# Estimates from a network trained on simulations for known or invented materials

Ti2Fe3AgGe4 (space group R-3m) was studied in ML-r²SCAN, where its Drude plasma frequency equals 2.1 eV.

Within ML-r²SCAN, hexagonal Ag3 Au2 K1 (space group P6/mmm) is found to have a Drude plasma frequency of 6.0 eV.

Within ML-r²SCAN, orthorhombic Cu5 Si2 Sr1 (space group Immm) is found to have a Drude plasma frequency of 5.5 eV.

Within ML-r²SCAN, rhombohedral Ge1 Mn4 Rh8 Sn3 (space group R-3m) is found to have a Drude plasma frequency of 4.4 eV.

tetragonal Al1 Au1 Pd1 Zn1 (space group P4mm) was studied in ML-r²SCAN, where its Drude plasma frequency equals 8.1 eV.

tetragonal Al3 Hf2 In2 Nb3 Si3 (space group P4/mmm) was studied in ML-r2SCAN, from the Fermi surface, where its average unscreened plasma frequency equals 3.6 eV.

Within ML-r²SCAN, orthorhombic Al1 Ca4 Ga5 Ir6 Ni6 (space group Pmm2) is found to have a Drude plasma frequency of 3.0 eV.

Within ML-r²SCAN, tetragonal Ca2 Cd8 Sr1 (space group P4/mmm) is found to have a Drude plasma frequency of 5.2 eV.

Ta5Ti4Mg (space group P4/mmm) was studied in ML-r²SCAN, where its Drude plasma frequency equals 3.6 eV.

BaRh2Ca9 (space group P6/mmm) was studied in ML-r²SCAN, where its Drude plasma frequency equals 2.3 eV.

monoclinic As4 Co1 La2 Zn3 (space group Cm) was studied in ML-r²SCAN, where its Drude plasma frequency equals 1.6 eV.

tetragonal In2 Nb5 Sb4 Si1 Sn2 (space group P4) was studied in ML-r2SCAN+rVV10, where its Drude plasma frequency equals 2.2 eV.

Within ML-r²SCAN, hexagonal Ag3 Ga2 Sr3 (space group P6_3/mcm) is found to have a Drude plasma frequency of 2.9 eV.

hexagonal Ga2 Mo2 Ti1 (space group P6_3/mmc) was studied in ML-r²SCAN, where its Drude plasma frequency equals 2.5 eV.

Within ML-r²SCAN, tetragonal B4 Cu2 In5 Rh5 Sc4 (space group P4/mmm) is found to have a Drude plasma frequency of 3.3 eV.

Within ML-r²SCAN, tetragonal In2 Ir1 Rh1 Ta28 (space group P4/mmm) is found to have a Drude plasma frequency of 4.2 eV.